Crystal	Symmetry	Functional	Plasma frequency [eV]
Co3Ni5	Cmmm	ML-r²SCAN	6.63